Values estimated by a neural network for possibly hypothetical materials (not first-principles results)

At the ML-r²SCAN + spin-orbit coupling level, AuBaSTe2Y [Cmcm, orthorhombic] shows a r2SCAN gap with the coupling of 0.85 eV.
According to ML-r²SCAN + spin-orbit coupling, C16H12N2MgO8S4 [P-1, triclinic] has a r2SCAN gap with the coupling of 2.22 eV.
According to ML-r²SCAN + spin-orbit coupling, BiCd2InSe6 [R3, rhombohedral] has a r2SCAN gap with the coupling of 0.37 eV.
According to ML-r²SCAN + spin-orbit coupling, Sr2YAgS4 [P2/m] has a r2SCAN gap with the coupling of 1.50 eV.
According to ML-r²SCAN + spin-orbit coupling, Ge6S5 [Ia-3d, cubic] has a r2SCAN gap with the coupling of 0.82 eV.
At the ML-r²SCAN + spin-orbit coupling level, Ba6CdF16Ni [Cmce, orthorhombic] shows a r2SCAN gap with the coupling of 4.17 eV.
According to ML-r²SCAN + spin-orbit coupling, BeK6O13W3 [P63mc, hexagonal] has a r2SCAN gap with the coupling of 5.13 eV.
At the ML-r²SCAN + spin-orbit coupling level, CaNbO6V [R3, rhombohedral] shows a r2SCAN gap with the coupling of 2.99 eV.
At the ML-r²SCAN + spin-orbit coupling level, Au3GdI18Li6 [C2/m, monoclinic] shows a r2SCAN gap with the coupling of 0.72 eV.
According to ML-r²SCAN + spin-orbit coupling, BaF6Zr [R-3, rhombohedral] has a r2SCAN gap with the coupling of 7.44 eV.
At the ML-r²SCAN + spin-orbit coupling level, C12H12Cu2N8 [C2/c] shows a r2SCAN gap with the coupling of 1.71 eV.
At the ML-r²SCAN + spin-orbit coupling level, Cs2O10Pa3Y [P21/c, monoclinic] shows a r2SCAN gap with the coupling of 3.03 eV.